ML-r2SCAN+U gives Ca3Fe2(SeO3)6 in R-3c a vibrational free energy (50 K) of 66.1 meV/atom.
ML-r2SCAN+U gives Zn2OS in P21 (300 K) a lattice thermal diffusivity of 5.2 mm²/s.
ML-r2SCAN+rVV10 gives P-6m2 TaN(10-10) on I41md NbP(103) a contact potential of 0.47 eV.
ML-DFT (r2SCAN) predicts that LuF3 in Pnma has a hydrostatic bulk modulus of 132 GPa.